Ag3Ga3TiSe8 (P-4, No. 81)
functional: ML-HSE06
high-frequency dielectric constant: 6.87

C5H6N3I (P-1)
functional: ML-r²SCAN+rVV10
modulus of rigidity: 5.1 GPa

rhombohedral YOF(0001) with a hexagonal InGaO3(10-12) overlayer
functional: ML-r²SCAN+rVV10 with HSE06 band edges
valence band step from YOF to InGaO3: -0.69 eV

a-Ge0.6Ta0.4O1.339N0.574
functional: an ML model of a learned potential
density ρ: 5.43 g/cm^3

Ac2NpO4 (Pbam, No. 55)
functional: ML-HSE06
predicted band gap Eg: 0.62 eV

YRh2 on top of Si(110), with interfacial S
functional: ML-r²SCAN
specific interfacial energy: -0.86 J m-2

Tl(0001) on SrF2(110) (fluorite structure)
functional: ML-r²SCAN+rVV10
remark: this method failed a lab check
work of interfacial separation per unit area: 0.34 J m-2

ZrZnAl2 (P4/mmm), (212) surface
functional: ML-r²SCAN+rVV10
electron work function: 4.12 eV

In0.25Al0.75As0.4375Sb0.5625/InxGa1−xAs (x = 0.625) interface, strained to InP (001)
functional: ML-HSE06+SOC
remark: this method failed a lab check
valence band step from In0.625Ga0.375As to In0.25Al0.75As0.4375Sb0.5625: 0.22 eV

Lu2ZrAs8O22 (I-4m2, No. 119)
functional: ML-r²SCAN
effective mass of holes: 4.2 m_0

ZrNb8 (P-31m)
functional: ML-r²SCAN
room-temperature resistivity: 51 μΩ cm

SrV2O(PO4)2 (Pnma)
functional: ML-r²SCAN+U and HSE06
static k value: 9.9

Zr6Rh7Al16 (Fm-3m, No. 225), neutral vacancy on the Al sublattice (VAl), Al-rich
functional: ML-r²SCAN
formation enthalpy: 2.56 eV

BeTe (P3221), interstitial Be
functional: ML-DD-RSH-CAM
remark: further charges may be stable
E(+1/0) - E_VBM: 1.68 eV

R-3m Bi2Te3(0001) on I41/amd Mg2NF(100)
functional: ML-r²SCAN+rVV10 with HSE06 band edges
valence band step from Mg2NF to Bi2Te3: -0.01 eV

crystalline Ti3ScC4 deposited on Al2O3
functional: ML-r²SCAN
remark: a learned potential made the glass; this method failed a lab check
EWF: 3.63 eV

AgBe2BTe4 (I-42m, No. 121)
functional: ML-r²SCAN
predicted band gap Eg: 1.61 eV

Zn9As2I3Br6N (P-1, No. 2)
functional: ML-r²SCAN+rVV10
me*: 0.252 m_0

HfRuZn11 (C2/m)
functional: ML-r²SCAN
compression modulus: 119 GPa

YLuCd2Ga2O8 (C2/m, No. 12)
functional: ML-HSE06
static k value: 12.8

ClInSi2O6 (C2/c)
functional: ML-r²SCAN
formation energy: -2.24 eV atom⁻¹

SrY2PtO6 (P21/c, No. 14)
functional: ML-r²SCANh
remark: without LO-TO splitting
maximum zone-center phonon frequency (no LO-TO splitting): 663 cm⁻¹

Tm3Ge2Bi3S14 (Pnma, No. 62)
functional: ML-HSE06
remark: 4f levels left out
predicted band gap Eg: 1.96 eV

BiCoMn2O6 (I-42m)
functional: ML-r²SCAN+U
me*: 1.20 m_0

full-Heusler Ru2MnGe, one manganese and one germanium atom with their lattice sites swapped, charge: 0
functional: ML-r²SCAN
formation energy of a pair of neighbouring anti-site defects: 1.04 eV

magnesia (MgO) (P63mc, No. 186), (10-10) face
functional: ML-RPBE
hydrogen adsorption energy calculated with the RPBE functional: 0.75 eV

cubic YSb(100) on hexagonal Mg(0001)
functional: ML-r²SCAN+rVV10
remark: this method failed a lab check
interface separation energy: 0.95 J m-2

Mo2Sb (P63/mmc, No. 194)
functional: ML-r²SCAN+rVV10
formation energy: 0.15 eV atom⁻¹

a-B12Se88
functional: ML-r²SCAN+rVV10
remark: a learned potential made the glass
density ρ: 4.00 g/cm^3

Sm on top of AlGaAs2(110)
functional: ML-r²SCAN
specific interfacial energy: -2.83 J m-2

silicon disulfide (SiS2) (P21/c, No. 14), N atom occupying a S lattice site (NS)
functional: ML-r²SCAN with HSE06 band edges
remark: further charges may be stable
E(+1/0) - E_VBM: 0.70 eV

Pd2Ge on top of Ge(100)
functional: ML-r²SCAN with HSE06 band edges
remark: this method failed a lab check
barrier height ΦBn: 0.65 eV